Note: every value here is a machine-learned estimate of the named method's result; none was calculated or measured. Some random noise has been added.

The solute segregation energy (energy with the dopant at its preferred interface site less that with it in the semiconductor) obtained with surrogate r2SCAN for one Cu atom in an interstitial position at the interface of Ti3Rh5 on Si(110) (remark: an idealized interface) is -1.7 eV.
For Pt at an interstitial site located at the Si(100)/Ga0.9Al0.1O1.5 boundary (remark: an idealized interface; a learned potential made the glass), the segregation energy (best interface site versus semiconductor bulk, negative values favour pile-up) expected from surrogate r2SCAN is about -1.0 eV.
System: the W_i defect at the buried interface of Hf0.5Zr0.5O1.45N0.36-covered Si(100) (remark: an idealized interface; a learned potential made the glass); functional: surrogate r2SCAN; minimum segregation energy (interface minus semiconductor interior, at the most favourable site): -0.74 eV.
For a system consisting of Bi on the Si sublattice at the boundary between SiGe(110) and a film of Hf4CuSi4 (remark: an idealized interface), the surrogate r2SCAN dopant segregation energy (best interface site relative to the semiconductor interior, negative if the interface is preferred) is -1.9 eV.
Checked the surrogate r2SCAN segregation energy per dopant atom for a substitutional Ga atom at an interface site in the TaNi2/Ge(111) stack (remark: an idealized interface) and got -0.6 eV.
Density functional theory with surrogate r2SCAN puts the segregation energy (best interface site versus semiconductor bulk, negative values favour pile-up) for Be at a site normally held by Si at the boundary between Si(110) and a film of YAu (relaxed from COD 1510318) (remark: an idealized interface) at -1.7 eV.
According to surrogate r2SCAN, the dopant segregation energy for an extra S atom between lattice sites sitting between the ErSi (CrB type) film and the Ge(100) surface (remark: an idealized interface) equals -2.8 eV.
Based on surrogate r2SCAN, the bulk-to-interface segregation energy for interstitial Zr placed at the ZrGa (relaxed from COD 1522708)-on-Si(110) interface (remark: an idealized interface) is estimated at -2.2 eV.
The surrogate r2SCAN prediction for the interfacial segregation energy of the P_Si substitutional defect at the interface of SiGe(100) with an overlayer of Pt3Si (remark: an idealized interface) is about -1.3 eV.
The predicted segregation energy per dopant atom for P substituting for Si at the interface of Si(111) with an overlayer of Rh2Sn (remark: an idealized interface), using surrogate r2SCAN, is -0.7 eV.
